Machine-learning estimates, not calculations

formula  symmetry  system  functional  result
beta-Ga2O3  -  complex of P at an O site and Zr replacing a Ga atom  ML-HSE06  binding energy (positive if they attract) (P_O(+5) + Zr_Ga(+1) → P_O–Zr_Ga(+6)) -1.76 eV
sinoite (Si2N2O)  -  C_N-S_N complex  ML-HSE06  energy released by the reaction C_N(-1) + S_N(-1) → C_N–S_N(-2) -0.36 eV
hafnon (HfSiO4)  -  Sn in place of one Si atom next to an extra, interstitial H atom  surrogate HSE06  binding energy, neutral complex from neutral partners 0.89 eV
monoclinic ZrO2  P21/c  Se at a site normally held by O directly beside the Sc-on-Zr substitution  ML-predicted HSE06  charge-conserving binding energy for Sc_Zr(0) + Se_O(+4) → Sc_Zr–Se_O(+4) 1.13 eV